Rough figures, taken from calculations and perturbed at random

compound  space group  system  theory  remark  result
Hf0.5Zr0.5O2 in hafnia's polar orthorhombic form, with Hf and Zr in alternate (001) planes  -  Al at a site normally held by Zr adjacent to the O vacancy  approximate HSE06  the host may rearrange around Al_Zr(+1)  binding energy when E_F lies at the host's own trapped hole's level 0.66 eV
monoclinic HfO2  P21/c  nearest-neighbour pair of the Hf monovacancy and one Nb atom in place of a host Hf atom  approximate HSE06  the host may rearrange around Nb_Hf–v_Hf(+1); Nb_Hf–v_Hf can rearrange into a lower defect; v_Hf(+1) can rearrange into a lower defect; the host may rearrange around v_Hf(+1); a lower state of v_Hf(+1) may be missing  Fermi-level-dependent binding energy at the host's own trapped hole's level -0.34 eV
bixbyite Y2O3  -  N_O-V_O pair  approximate HSE06  -  position of the 0/-1 level above the VBM 4.42 eV
wurtzite AlN  P63mc  empty N lattice site as a nearest neighbour of substitutional Ca on the Al site  approximate HSE06  at or just beyond a band edge in HSE06  position of the -2/-3 level above the VBM 5.83 eV
4H-SiC  -  single F interstitial directly beside the C interstitial  approximate HSE06  -  -2/-3 level below the conduction band minimum -0.43 eV
rhombohedral LaAlO3  -  H_i-H_i pair  approximate HSE06  -  reaction energy gain for H_i(-1) + H_i(+1) → H_i–H_i(0) 2.07 eV
alpha-quartz SiO2  P3221  complex of one B atom in place of a host Si atom and K at an interstitial site at nearest-neighbour separation  approximate HSE06  the host may rearrange around B_Si–K_i(-2); some electrons of B_Si–K_i(-2) may be the host's own; the host may rearrange around K_i(-1)  binding energy (positive if they attract) (Fermi level at the conduction band's bottom) -0.97 eV
alpha-Al2O3  R-3c  Ga replacing an Al atom paired with a V_Al vacancy  approximate HSE06  Ga_Al–v_Al can rearrange into a lower defect; v_Al can rearrange into a lower defect  energy released by the reaction Ga_Al(0) + v_Al(-2) → Ga_Al–v_Al(-2) 0.04 eV
β-Ga2O3  -  single Li interstitial with the C_O substitutional defect as its nearest neighbour  approximate HSE06  -  complex binding energy with E_F at the conduction band's bottom 1.2 eV
zinc-blende GaSb  -  one Te atom in place of a host Sb atom and a vacancy on the Ga sublattice side by side  approximate HSE06  -  fixed-charge binding energy (q = -2) 0.91 eV
zinc-blende InP  -  substitutional C on the P site adjacent to substitutional C on the P site  approximate HSE06  -  ε(+2/-2) − E_V 0.69 eV
bixbyite Sc2O3  -  F occupying one O site and F substituting for O side by side  approximate HSE06  -  thermodynamic charge transition level (0/-1) from the valence band 5.39 eV
wurtzite ZnO  P63mc  nearest-neighbour configuration of the Ga_Zn substitutional defect and the Cu_Zn substitutional defect  approximate HSE06  -  binding energy (positive if they attract) (between neutral defects) 0.45 eV
wurtzite GaN  P63mc  Be on Ga's site next to Mn on Ga's site  approximate HSE06  -  ε(-1/-2) − E_V 2.66 eV
β-Si3N4  -  N vacancy beside Hf in place of one Si atom  approximate HSE06  -  0/-1 thermodynamic level (from VBM) 3.7 eV
2H-WSe2  P63/mmc  O on Se's site next to P on Se's site  approximate HSE06  -  binding energy (positive if they attract) (Fermi level at the conduction band's bottom) 0.42 eV
rutile TiO2  -  interstitial Pd atoms with charge +2  approximate r2SCAN  -  energy barrier for diffusion (excluding formation) (along [0 0 1]) 1.13 eV
hexagonal BN  -  complex of a C_B substitution and an O_N substitution  approximate HSE06  -  binding energy for C_B(+1) + O_N(+1) → C_B–O_N(+2) -2.5 eV
α-Ge  -  B_Ge-N_Ge pair  approximate HSE06  -  binding energy (positive if they attract) (Fermi level at the valence band's top) 0.17 eV
rock-salt MgO  -  Na substituting for Mg and the H_i defect side by side  approximate HSE06  -  fixed-charge binding energy for Na_Mg(-1) + H_i(-1) → Na_Mg–H_i(-2) -0.21 eV
HfSiO4  -  interstitial H in charge state -1, zircon-type  approximate r2SCAN  -  migration barrier (in all three dimensions) 0.41 eV
CuAu-I ordered InGaAs2  -  Sn_In-V_In complex, an ordered alloy  approximate HSE06  Sn_In–v_In can rearrange into a lower defect; at or just beyond a band edge in HSE06  ε(+1/0) − E_V -0.44 eV
monoclinic ZrO2  -  Hf in place of one Zr atom next to Hf on the Zr site  approximate HSE06  -  fixed-charge binding energy (q = 0) 0.04 eV
wurtzite BeO  -  complex of the O vacancy and a vacant O site  approximate HSE06  -  binding energy (attraction positive) for v_O(-2) + v_O(0) → v_O–v_O(-2) 1.57 eV